Surrogate-model predictions

When the tetragonal La2BiO2(101)/trigonal silver subfluoride (01-11) interface is calculated with ML-predicted r²SCAN+rVV10, the ideal work of separation (W_sep) is 2 J/m^2. We ran ML-predicted r²SCAN+rVV10 on the cubic NdPt2(111)/cubic YPt2(111) interface and found that its ideal work of separation (W_sep) is 4.2 J/m^2. When the rhombohedral molybdenum diboride (10-14)/orthorhombic lanthanum scandate (001) interface is calculated with ML-predicted r²SCAN+rVV10 (remark: this method failed a lab check: work of separation), the ideal work of separation (W_sep) is 2 J/m^2. We ran ML-predicted r²SCAN+rVV10 on the cubic ScPt(110)/trigonal CuScS2(11-20) interface (remark: this method failed a lab check: work of separation) and found that its ideal work of separation (W_sep) is 1.4 J/m^2. We ran ML-predicted r²SCAN+rVV10 on the cubic tantalum(110)/tetragonal Ti5Si4(001) interface and found that its ideal work of separation (W_sep) is 3.9 J/m^2. We ran ML-predicted r²SCAN+rVV10 on the rhombohedral sodium lutetium sulfide (10-14)/orthorhombic indium monosulfide (100) interface and found that its ideal work of separation (W_sep) is 0.5 J/m^2. We ran ML-predicted r²SCAN+rVV10 on the cubic LaMg3(111)/tetragonal NbGa3(001) interface and found that its ideal work of separation (W_sep) is 2.2 J/m^2. We ran ML-predicted r²SCAN+rVV10 on the orthorhombic iron diarsenide (101)/tetragonal Cu2ZnGeTe4(001) interface and found that its ideal work of separation (W_sep) is 1.3 J/m^2.